Machine-learning estimates, not calculations

With ML-estimated r2SCAN+rVV10, we obtain for the dinickel boride (211) (I4/mcm)/ZrRh3(110) (Pm-3m) interface a work per unit area to separate the interface into two free surfaces of 4.1 J/m^2.
Calculations on the LaPd3(100) (Pm-3m)/Na4OI2(001) (I4/mmm) interface with ML-estimated r2SCAN+rVV10 (remark: this method failed a lab check: work of separation) yield a work per unit area to separate the interface into two free surfaces of 0.7 J/m^2.
With ML-estimated r2SCAN+rVV10, we obtain for the tantalum nitride (100) (Fm-3m)/Ca2PI(10-14) (R-3m) interface (remark: this method failed a lab check: work of separation) a work per unit area to separate the interface into two free surfaces of 0.8 J/m^2.
Calculations on the aluminum(111) (Fm-3m)/MgPdF6(0001) (R-3) interface with ML-estimated r2SCAN+rVV10 (remark: this method failed a lab check: work of separation) yield a work per unit area to separate the interface into two free surfaces of 4.6 J/m^2.
With ML-estimated r2SCAN+rVV10, we obtain for R-3c InF3(10-14) on Fd-3m Gd2Sn2O7(110) a work per unit area to separate the interface into two free surfaces of 2 J/m^2.
Calculations on the tellurium trioxide (01-12) (R-3c)/lanthanum aluminate (11-20) (R-3c) interface with ML-estimated r2SCAN+rVV10 yield a work per unit area to separate the interface into two free surfaces of 3.1 J/m^2.
Calculations on the magnesium diboride (10-10) (P6/mmm)/zirconia(101) (P42/nmc) interface with ML-estimated r2SCAN+rVV10 (remark: this method failed a lab check: work of separation) yield a work per unit area to separate the interface into two free surfaces of 2.5 J/m^2.
With ML-estimated r2SCAN+rVV10, we obtain for P-3m1 Sb2Te(0001) on Fm-3m Cs2PbCl6(110) (remark: this method failed a lab check: work of separation) a work per unit area to separate the interface into two free surfaces of 0.4 J/m^2.